Compound, Symmetry, Method, Young's modulus [GPa]
Mg₂Ti₆SbO, "P-4m2, #115", ML-DFT-r2SCAN, 128
Pb₅ZrTi₄O₁₅, "P4, #75", ML-r2SCAN+rVV10, 128
HfTiRuIr, "F-43m, #216", ML-DFT-r2SCAN, 182
TiVB₂, "P4/mmm, #123", ML-DFT-r2SCAN, 490